The ML-estimated total thermal conductivity of intermetallic ScMgBi is 2.55 W/(m K). The ML-estimated total thermal conductivity of SrBiSeO is 1.47 W/(m K). The ML-estimated total thermal conductivity of Ru3S4Fe is 10.2 W/(m K). The ML-estimated total thermal conductivity of cubic intermetallic HfGaAu2 [#225] is 26.5 W/(m K). The ML-estimated total thermal conductivity of TlAlTe2 is 0.73 W/(m K). The ML-estimated total thermal conductivity of K2HgTe2 is 0.469 W/(m K). The ML-estimated total thermal conductivity of magnesium erbium lanthanum oxide (Mg4ErLa3O10) is 2.03 W/(m K). The ML-estimated total thermal conductivity of thallium holmium selenide (TlHoSe2) is 1.09 W/(m K).